Estimates, from a fitted model

For each compound: ML-estimated Debye characteristic temperature [kelvin]; ML-estimated hardness H [GPa]; ML-estimated mean atomic volume [Å³]
LiRh₂Ge: 400, 6.5, 12.64
YCu₂Si₂: 451, 5.1, 15.70
PtSb0.86Sn1.14: 245, 6.0, 22.3
LuCuBi₂: 153, 1.60, 24.0
Yb₂SnS: 219, 2.16, 24.8
Al₆Na₁₀Sn₃: 273, 1.85, 26.0
SeTa₀.₈W₀.₂: 222, 3.77, 19.54
Ba₂Sr₃Mg₃F₁₆: 364, 2.55, 14.45